Calculated results with some random noise added

baddeleyite (ZrO2), oxygen divacancy (V_O–V_O); approximate HSE; binding energy E_b (positive = bound) for V_O (q = 0) + V_O (q = +1) → (V_O-V_O) (q = +1) 0.41 eV
anatase TiO2, vacancy–magnesium complex (V_O–Mg_Ti); approximate HSE; binding energy E_b (positive = bound) for neutral defects 5.31 eV
Al1 N1, beryllium–boron complex (Be_Al–B_Al); approximate HSE (remark: the host may rearrange around B_Al–Be_Al(+1)); binding energy E_b (positive = bound) for B_Al (q = +1) + Be_Al (q = 0) → (B_Al-Be_Al) (q = +1) 0.46 eV
SiC (space group P63mc), Al migration by the vacancy mechanism, 4H, on Si's site, paired with a vacancy of Si, charge -2, unpaired electrons: 3; approximate r²SCAN (remark: The lowest form has the vacancy as far from the guest as the definition allows, so they may repel, and be kept together only by the definition; If the spin changes on the way, to 1 unpaired electrons, the barrier in r2SCAN could be as low as 3.64 eV); (0 0 1) in-plane migration barrier 4.22 eV